Estimates, from a fitted model

Table. ML-estimated Young's modulus [GPa].
Ir₀.₇₇W₀.₂₃C (Fm3̄m, cubic) 292
CuOSSc 122
Co₃O₁₇Ta₅ 245
Zn₀.₃₂Al₀.₄₈Co₆.₃₂W₀.₈₈ (Pm3̄m, cubic) 243
Gd5Mg5Ge6Fe4Ir12 172
Fe₀.₉₉Ni₀.₀₁ 203
N₀.₀₉₆Si₀.₀₄₄₁Ge₀.₈₃₇₉Sn₀.₀₂₂ 101
As₄EuKRu₄ 92
Mn₂.₀₂Nb₀.₉₈ 238
Cs₀.₆I₀.₄ 12.5
Mn2.9Ni0.1GeN0.75 179
Ti₀.₃₅Nb₀.₆₅N 445
Ta₀.₄₈₆Nb₀.₀₅₄Fe₀.₃₇Al₀.₀₉ 259
AgIr₃ 332
Fe₀.₃₃Cr₁.₆₇O₃ (R3̄c, rhombohedral) 257
La₀.₀₈Ti₀.₉₂O₂ 196